Approximate values: calculated results with some random noise added.

With exchange and correlation described by approximate DFT-HSE06, the Eb (energy cost of separating the pair) for neutral defects for the cadmium-lithium pair (CdGa–LiGa) in GaN (remark: the host may rearrange around Cd_Ga–Li_Ga(0)) is about 1.02 eV.
In approximate DFT-HSE06, the Eb (energy cost of separating the pair) for neutral defects associated with the silicon-vacancy pair (SiGa–VGa) in GaN is 2.79 eV.
The Eb (energy cost of separating the pair) for neutral defects obtained with approximate DFT-HSE06 for the nitrogen-rhenium pair (NSe–ReW) in 2H-WSe2 (remark: the donor level of Re_W is probably too deep) is about 1.08 eV.
For La on Hf's site next to interstitial H in HfSiO4 (I41/amd), the Eb (energy cost of separating the pair) for neutral defects at the approximate DFT-HSE06 level of theory is 6.30 eV.
For the aluminum-lithium pair (AlZn–LiZn) in ZnSe, the approximate DFT-HSE06 Eb (energy cost of separating the pair) for neutral defects is 2.8 eV.
Approximate DFT-HSE06 Eb (energy cost of separating the pair) for neutral defects for the carbon-vacancy pair (CB–VB) in hexagonal BN (remark: v_B can rearrange into a lower defect): about 4.0 eV.
